Surrogate-model predictions

| Compound | Method | Interface separation energy [J/m2] |
|---|---|---|
| orthorhombic ZrGe<sub>2</sub>(010)/hexagonal Ru(0001) interface | ML-estimated r²SCAN+rVV10 | 4.05 |